This document contains no calculations or measurements, only machine-learned estimates of what each named method would give. Some random noise has been added.

Method: ML-predicted HSE; property: total vacancy-dopant binding energy; structure: a dopant-vacancy complex of composition Mg2V in Ge (remark: all defects neutral); value: 2.93 eV.
The ML-predicted HSE data give the pairing energy (positive = bound) for neutral pair from neutral constituents for a pair made of the Pd interstitial and substitutional Au on the Ge site in zinc-blende SiGe (#216, an ordered alloy) as 0.9 eV.
For reference, the ML-predicted HSE association energy for neutral defects (positive means attraction) for V_Si–Cd_Si in zinc-blende SiGe (compositionally ordered alloy) is 2.3 eV.
Result for the complex formed by O at a substitutional site and the W interstitial (O_Si–W_i) in diamond cubic silicon, ML-predicted HSE level, binding energy (positive if they attract) (between neutral defects): 2.5 eV.
For the binding energy (positive if they attract) (between neutral defects) for Re on Si's site next to interstitial B in diamond cubic Si (Fd-3m), the ML-predicted HSE value is 3.0 eV.
Turning to B on Si's site next to La on Si's site in zinc-blende SiGe (F-43m, an ordered alloy), the ML-predicted HSE association energy for neutral pair from neutral constituents (positive = bound) amounts to about 0.25 eV.
This section concerns the tellurium-hafnium pair (Te_Ge–Hf_i) in germanium, whose Eb (> 0 is attractive) for neutral pair from neutral constituents in ML-predicted HSE is 0.8 eV.
The binding energy of the added interstitial obtained with ML-predicted HSE for a cluster of four Mg substituted next to a vacancy in diamond-cubic germanium (Fd-3m) with interstitial Cr attached (remark: all defects neutral) is 2.3 eV.
The total binding energy (energy released on assembling the neutral cluster from isolated neutral defects) obtained with ML-predicted HSE for the vacancy-centred GaTe2V cluster in diamond-cubic Ge (Fd-3m) is 5.1 eV.
Here the trapping energy (energy released when the neutral cluster binds one more neutral interstitial) for the complex formed when an extra Li atom between lattice sites joins a cluster of two B substituted next to a vacancy in germanium is given by ML-predicted HSE as 2.0 eV.
When Ag$_{\mathrm{Si}}$-O$_{\mathrm{Si}}$ in zinc-blende SiGe (atomically ordered alloy) is treated with ML-predicted HSE, the pairing energy (positive = bound) for neutral pair from neutral constituents is 1.4 eV.
System: vanadium at an interstitial site added to a vacancy with one Be on neighbouring lattice sites in α-germanium; functional: ML-predicted HSE; neutral-interstitial binding energy: 3.48 eV.
Based on ML-predicted HSE, the total binding energy (energy released on assembling the neutral cluster from isolated neutral defects) for a monovacancy with one As and two Mg substituted in its first shell in α-Ge is estimated at 4.1 eV.
Going by ML-predicted HSE, the total binding energy for the Mg3BiV complex in diamond cubic Si (Fd-3m) (remark: all defects neutral) should be 6.8 eV.
Density functional theory with ML-predicted HSE puts the binding energy (neutral pair from neutral constituents, energy released on pairing) for an interstitial Zr atom complexed with Co incorporated on the Ge sublattice in zinc-blende SiGe (ordered alloy phase) at 2.4 eV.
With ML-predicted HSE, the binding energy (positive if they attract) (between neutral defects) for a Be dopant on a Si site complexed with a Re dopant on a Si site in zinc-blende SiGe (atomically ordered alloy) is 0.5 eV.
The binding energy of the added interstitial for the defect in α-germanium made by adding the Ta interstitial to a vacancy whose nearest neighbours include one Sn (remark: all defects neutral), according to ML-predicted HSE, is 2.40 eV.
